GaFeBi₂O₆ (010) surface (Pc) by ML-r2SCAN+U → surface energy 1.0 J/m2
Bi₇La₉O₁₆S₈ (413) surface (Amm2) by ML-r2SCAN meta-GGA → surface energy 0.8 J/m2
KGaSe2 (I-42d), (102) surface by ML-r2SCAN meta-GGA → surface energy 0.4 J/m2
RuLu₂O₅ (001) surface (Cm) by ML-r2SCAN meta-GGA → surface energy 1.1 J/m2
ZnBiCa₂O₆ (010) surface (P-1) by ML-r2SCAN meta-GGA → surface energy 0.8 J/m2
NbCuGe (Pnma), (013) surface by ML-r2SCAN meta-GGA → surface energy 1.8 J/m2
FeVB (100) surface (Pnma) by ML-r2SCAN meta-GGA → surface energy 3.4 J/m2
Lu₃N₂ (10-1) surface (C2/m) by ML-r2SCAN meta-GGA → surface energy 1.3 J/m2